Surrogate-model predictions (not calculations).

With ML-r2SCAN+U, we obtain for BiFeH6 (P-1) a hole mass of 1.86 m_e.

Calculations on amorphous Ge92Mg8 oxynitride with 16% N with ML-HSE06 hybrid DFT (remark: a learned potential made the glass) yield an estimated gap with tail states of 3.72 eV.

Calculations on Al0.49Lu0.41Ti0.1O1.55 glass with ML-r2SCAN meta-GGA (remark: a learned potential made the glass) yield a static dielectric constant of 12.6.

Calculations on Mg6Zn4Cd5F30 (P1) with ML-r2SCAN meta-GGA yield a shear modulus of 36.6 GPa.

With ML-r2SCAN meta-GGA, we obtain for largely disordered AuLa on amorphous HfO2 with 7 O/nm² between them (remark: a learned potential made the glass) a unrelaxed work of separation of 3.65 J/m².

Calculations on K(110) bonded to Pd2Si(11−21) (Fe2P type) with ML-r2SCAN+rVV10 (remark: this method failed a lab check) yield a work of separation of 1.28 J/m².

With ML-r2SCAN meta-GGA, we obtain for the dilute limit of Mn doping in face-centered cubic gold a heat of solution from its element of -0.88 eV.

Calculations on a-ZrO2 covered by crystalline IrRu, with 7 interfacial O atoms per nm² with ML-r2SCAN meta-GGA (remark: a learned potential made the glass; this method failed a lab check) yield an effective work function of 5.77 eV.